Estimated by a model fitted to DFT

surrogate HSE06 predicts that a complex of Sc replacing a Hf atom and a Si_Hf substitution in HfO2 (space group Pca21) has a neutral complex dissociation energy of 0.62 eV. surrogate HSE06 gives the Mn-on-Si substitution and Li at an interstitial site side by side in beta-SiC a pair binding energy (Mn_Si(0) + Li_i(+1) → Mn_Si–Li_i(+1)) of 0.4 eV. estimated HSE06 predicts that Cl on N's site next to Mg on Ga's site in wurtzite GaN has a binding energy (positive if they attract) (Cl_N(+2) + Mg_Ga(-1) → Cl_N–Mg_Ga(+1)) of 1.37 eV. ML-estimated HSE06 predicts that Re on Al's site next to interstitial Li in α-Al2O3 has a binding energy associated with Re_Al(-2) + Li_i(+1) → Re_Al–Li_i(-1) of 1.83 eV.